ML estimates for materials that may not exist (not simulated directly):

Calculations on Sc2Ni8P (scandium nickel phosphide) (Amm2) with ML-DFT-r2SCAN yield a Debye temperature of 461 K. Calculations on Mg8Ni2Au intermetallic (C2/m) with ML-DFT-r2SCAN yield a Debye temperature of 311 K. Calculations on Rh5Au intermetallic (P4/mmm) with ML-DFT-r2SCAN yield a Debye temperature of 393 K. With ML-DFT-r2SCAN, we obtain for Ti4FeNiP2 (titanium iron nickel phosphide) (Pm) a Debye temperature of 563 K. Calculations on Al9Si4Ni5Pt (P-3) with ML-DFT-r2SCAN yield a Debye temperature of 522 K. With ML-DFT-r2SCAN, we obtain for Ti2PtZn6Si4 (titanium platinum zinc silicide) (R-3m) a Debye temperature of 375 K. With ML-DFT-r2SCAN, we obtain for LaRuNi2 (Cm) a Debye temperature of 267 K. Calculations on HgTi3N2 (P-3m1) with ML-DFT-r2SCAN yield a Debye temperature of 517 K. Calculations on Sc4MgAsTe2 (P2/m) with ML-DFT-r2SCAN yield a Debye temperature of 320 K. With ML-DFT-r2SCAN, we obtain for TiCr2Ir3 (Cmcm) a Debye temperature of 403 K. Calculations on ErCr6Ge6 (erbium chromium germanide) (Amm2) with ML-DFT-r2SCAN yield a Debye temperature of 436 K. With ML-DFT-r2SCAN, we obtain for Pt3Ga intermetallic (I4/mcm) a Debye temperature of 257 K. Calculations on AgMg2GaSe2S2 (Cm) with ML-r2SCAN+rVV10 yield a Debye temperature of 242 K. With ML-DFT-r2SCAN, we obtain for CaFe2Ga9 (P6/mmm) a Debye temperature of 354 K. With ML-r2SCAN+rVV10, we obtain for AuNSe (Pca21) a Debye temperature of 158 K. Calculations on K4Rb2Pd3I4Br8 (P-1) with ML-r2SCAN+rVV10 yield a Debye temperature of 128 K. Calculations on CaLuPd4 intermetallic (F-43m) with ML-DFT-r2SCAN yield a Debye temperature of 266 K. With ML-DFT-r2SCAN, we obtain for Sr2Pd4ZnGa3 intermetallic (P-4m2) a Debye temperature of 200 K. Calculations on Mg4PdSn3 intermetallic (Pmm2) with ML-DFT-r2SCAN yield a Debye temperature of 202 K. With ML-DFT-r2SCAN, we obtain for Ge4Al6O12Te (I-43m) a Debye temperature of 416 K. Calculations on C6H6N2O3 (P-1) with ML-r2SCAN+rVV10 yield a Debye temperature of 342 K. With ML-r2SCAN+rVV10, we obtain for Tl2Cd3PoTe2Br8 (P-3m1) a Debye temperature of 131 K. Calculations on Tc2N (technetium nitride) (Pbcn) with ML-DFT-r2SCAN yield a Debye temperature of 591 K. Calculations on LaYRu2P2 (lanthanum yttrium ruthenium phosphide) (P-3m1) with ML-DFT-r2SCAN yield a Debye temperature of 321 K. Calculations on La2Pd4MoAg3 intermetallic (P-4m2) with ML-DFT-r2SCAN yield a Debye temperature of 197 K. Calculations on LaRu2Zn20 (Fd-3m) with ML-DFT-r2SCAN yield a Debye temperature of 359 K. With ML-DFT-r2SCAN, we obtain for YCu2BiO4 (yttrium copper bismuth oxide) (P-3m1) a Debye temperature of 272 K. Calculations on Zr3Ag8 intermetallic (Im-3m) with ML-DFT-r2SCAN yield a Debye temperature of 259 K. Calculations on B2PtMg3 (P63/mmc) with ML-DFT-r2SCAN yield a Debye temperature of 455 K. Calculations on Ti15Sn4OsO40 (P-1) with ML-DFT-r2SCAN yield a Debye temperature of 659 K. Calculations on Sr2ZrLa9 (Cm) with ML-DFT-r2SCAN yield a Debye temperature of 155 K. With ML-DFT-r2SCAN, we obtain for Ti2GeWN6 (P-1) a Debye temperature of 563 K.